Output of a DFT surrogate for known or invented materials (not first-principles results):

With ML-r2SCAN, without spin-orbit coupling, averaged at 300 K, over all directions, we obtain for CaO9Y2 in I4_1, No. 80 an average effective mass of holes of 4.0 m0.
With ML-r2SCAN, we obtain for AsO5S in P-1, No. 2 an effective mass of a hole (m*h) of 1.57 m0.
With ML-r2SCAN, we obtain for HO3Ta in P1, No. 1 an effective mass of a hole (m*h) of 2.39 m0.
Calculations on AgAs2Fr2Rb3 in R-3m, No. 166 with ML-r2SCAN+rVV10 yield an effective mass of a hole (m*h) of 1.61 m0.
With ML-r2SCAN+rVV10, without spin-orbit coupling, averaged at 300 K, over all directions, we obtain for InAsS4 in I-4 an average effective mass of holes of 1.21 m0.
With ML-r2SCAN+rVV10, we obtain for Cs2Gd6K4O6S12U3 in P2_1, No. 4 an effective mass of a hole (m*h) of 11.5 m0.
Calculations on HgMg2Mn2S9Sn2 in P2, No. 3 with ML-r2SCAN yield an effective mass of a hole (m*h) of 2.90 m0.
With ML-r2SCAN, we obtain for AgO4PSn in Pm, No. 6 an effective mass of a hole (m*h) of 1.09 m0.